{"compound": "hexagonal magnesium(0001) on top of orthorhombic titanium monosilicide (210)", "method": "ML-r2SCAN+rVV10", "remark": "this method failed a lab check", "work of interfacial separation [J/m^2]": 1.68}
{"compound": "hexagonal zinc oxide (10-10) on top of cubic SiGe(110), lattice match 2", "method": "ML-r2SCAN+rVV10", "remark": "this method failed a lab check", "work of interfacial separation [J/m^2]": 1.86}
{"compound": "hexagonal molybdenum phosphide (0001) on top of hexagonal tungsten carbide (10-10)", "method": "ML-r2SCAN+rVV10", "remark": "this method failed a lab check", "work of interfacial separation [J/m^2]": 5.79}
{"compound": "cubic sodium fluoride (100) on top of trigonal lead metaantimonate (10-12)", "method": "ML-r2SCAN+rVV10", "remark": "this method failed a lab check", "work of interfacial separation [J/m^2]": 0.57}
{"compound": "R-3m KHoS2(10-14) on Fm-3m PbF2(110)", "method": "ML-r2SCAN+rVV10", "remark": "this method failed a lab check", "work of interfacial separation [J/m^2]": 0.88}
{"compound": "C2/c Pd5B2(201) on P-6m2 WC(10-11)", "method": "ML-r2SCAN+rVV10", "remark": "this method failed a lab check", "work of interfacial separation [J/m^2]": 3.99}
{"compound": "orthorhombic nickel diantimonide (010) on top of cubic lanthanum phosphide (100)", "method": "ML-r2SCAN+rVV10", "remark": "this method failed a lab check", "work of interfacial separation [J/m^2]": 0.85}
{"compound": "monoclinic Ga4GeO8(20-1) on top of tetragonal Zr3GeO8(001)", "method": "ML-r2SCAN+rVV10", "remark": "this method failed a lab check", "work of interfacial separation [J/m^2]": 1.11}
{"compound": "tetragonal zirconium trialuminide (001) on top of orthorhombic scandium digermanide (010)", "method": "ML-r2SCAN+rVV10", "remark": "this method failed a lab check", "work of interfacial separation [J/m^2]": 3.35}
{"compound": "cubic Co2MnGe(110) on top of cubic zinc sulfide (111)A", "method": "ML-r2SCAN+rVV10", "remark": "this method failed a lab check", "work of interfacial separation [J/m^2]": 1.44}
{"compound": "cubic niobium(110) on top of monoclinic bismuth vanadate (010)", "method": "ML-r2SCAN+rVV10", "remark": "this method failed a lab check", "work of interfacial separation [J/m^2]": 2.85}
{"compound": "P4/mbm YB4(100) on P3m1 CuScS2(11-20)", "method": "ML-r2SCAN+rVV10", "remark": "this method failed a lab check", "work of interfacial separation [J/m^2]": 1.83}
{"compound": "cubic calcium fluoride (111) on top of rhombohedral Ge4As2Te7(0001)", "method": "ML-r2SCAN+rVV10", "remark": "this method failed a lab check", "work of interfacial separation [J/m^2]": 0.22}
{"compound": "cubic cobalt disilicide (110) on top of hexagonal tungsten diselenide (0001)", "method": "ML-r2SCAN+rVV10", "remark": "this method failed a lab check", "work of interfacial separation [J/m^2]": 0.42}
{"compound": "cubic SiC2N4(111) on top of rhombohedral SnSb2Te4(0001)", "method": "ML-r2SCAN+rVV10", "remark": "this method failed a lab check", "work of interfacial separation [J/m^2]": 0.50}
{"compound": "cubic niobium(110) on top of tetragonal lanthanum fluorosulfide (001)", "method": "ML-r2SCAN+rVV10", "remark": "this method failed a lab check", "work of interfacial separation [J/m^2]": 1.92}
{"compound": "hexagonal osmium(0001) on top of cubic AuZn(100), lattice match 4", "method": "ML-r2SCAN+rVV10", "remark": "this method failed a lab check", "work of interfacial separation [J/m^2]": 3.55}
{"compound": "cubic Sc3InN(110) on top of cubic strontium titanate (110)", "method": "ML-r2SCAN+rVV10", "remark": "this method failed a lab check", "work of interfacial separation [J/m^2]": 2.08}
{"compound": "cubic palladium(110) on top of orthorhombic molybdenum trioxide (100)", "method": "ML-r2SCAN+rVV10", "remark": "this method failed a lab check", "work of interfacial separation [J/m^2]": 1.01}
{"compound": "tetragonal Ta3B2(111) on top of hexagonal InGaO3(0001)", "method": "ML-r2SCAN+rVV10", "remark": "this method failed a lab check", "work of interfacial separation [J/m^2]": 2.99}
{"compound": "cubic calcium(111) on top of tetragonal thallium tetrafluoroaluminate (001)", "method": "ML-r2SCAN+rVV10", "remark": "this method failed a lab check", "work of interfacial separation [J/m^2]": 0.98}
{"compound": "Pm-3m ScPd3(110) on I4/mmm TiAl3(101)", "method": "ML-r2SCAN+rVV10", "remark": "this method failed a lab check", "work of interfacial separation [J/m^2]": 4.35}
{"compound": "orthorhombic BiCuS2(100) on top of Bi2In4O9(010) (Pbam)", "method": "ML-r2SCAN+rVV10", "remark": "this method failed a lab check", "work of interfacial separation [J/m^2]": 0.67}
{"compound": "P63/mmc MnTe(0001) on Cmc21 Cs2S3(010)", "method": "ML-r2SCAN+rVV10", "remark": "this method failed a lab check", "work of interfacial separation [J/m^2]": 0.28}